{"formula": "AlBr2Cl", "sg": "P2, monoclinic", "xc": "ML-r²SCAN+rVV10", "ΔE_f [eV/atom]": -1.43}